ZrGaLaO5 [No. 15]
functional: ML-r2SCAN
high-frequency dielectric constant ε_∞ (r2SCAN): 4.07

IrRh4Cr3(001) [No. 139]
functional: ML-r2SCAN
electron work function: 4.43 eV

Ni7Pt [No. 225]
functional: ML-PBEsol+SOC
resistivity ρ at 300 K: 3.66 μΩ·cm

barium hydride (100)/rubidium chloride (100) junction
functional: ML-r2SCAN+rVV10 with HSE06 band edges
valence band offset (BaH2 relative to RbCl): 2.75 eV

RhRuSi2 [No. 8]
functional: ML-r2SCAN
formation energy: -0.67 eV per atom

amorphous W0.7Mo0.24B0.06
functional: ML-r2SCAN
remark: a learned potential made the glass
density ρ: 16.00 g/cc

Mg10H6Br3Cl2F9 [No. 38]
functional: ML-r2SCAN+rVV10
hole mass: 2.77 m_0

film of copper(111) on yttrium oxyfluoride (0001)
functional: ML-r2SCAN+rVV10
remark: this method failed a lab check
interfacial work of separation: 0.46 J/m^2

ordered Ga0.125In0.875N [No. 8], vacant N site (Va_N)
functional: ML-r2SCAN with HSE06 band edges
remark: further charges may be stable
(+/0) donor level above the valence band: 0.90 eV

Td-MoTe2/single-layer zirconium disulfide
functional: ML-r2SCAN+rVV10
work of adhesion W_adh for rigid separation: 0.27 J/m^2

amorphous hafnium lanthanum oxynitride (La/(Hf+La) = 0.07, N/(N+O) = 0.72)
functional: ML-r2SCAN with HSE06's shift
remark: a learned potential made the glass; this method failed a lab check
predicted Tauc gap: 2.90 eV

amorphous Ta0.57Se0.43
functional: ML-r2SCAN+rVV10
remark: a learned potential made the glass
formation energy: -0.52 eV per atom